ML-DFT-r2SCAN predicts that monoclinic Th₂Fe₇Co₂Cu₂Au₈ in No. 6 has an incompressibility of 137 GPa. ML-DFT-r2SCAN gives tetragonal Sr₄Ca₂Ir₃O₁₂ in No. 121 an incompressibility of 144 GPa. ML-r²SCAN+rVV10 gives AgBi2S4 in Fd-3m an incompressibility of 63 GPa. ML-DFT-r2SCAN gives rhombohedral Mn₂Ir₁₂PtAu in No. 148 an incompressibility of 305 GPa. ML-r²SCAN+rVV10 gives hexagonal In₂CuPd₅Au₃ in No. 189 an incompressibility of 160 GPa. ML-DFT-r2SCAN predicts that cubic HfNb₂Re in No. 225 has an incompressibility of 198 GPa. ML-DFT-r2SCAN gives La6Nb9Cr4Si15 in Pbcm an incompressibility of 123 GPa. ML-DFT-r2SCAN gives tetragonal Cd₄Zn₄TeSe₅S₂ in No. 121 an incompressibility of 58 GPa. ML-DFT-r2SCAN gives hexagonal Hf₂CrAl₃ in No. 194 an incompressibility of 121 GPa. ML-DFT-r2SCAN predicts that hexagonal ThNbSi₃ in No. 194 has an incompressibility of 139 GPa. ML-DFT-r2SCAN gives SrLa2Co in R-3m an incompressibility of 21 GPa. ML-DFT-r2SCAN predicts that tetragonal Sr₂MgIr₄Pt₂ in No. 131 has an incompressibility of 149 GPa.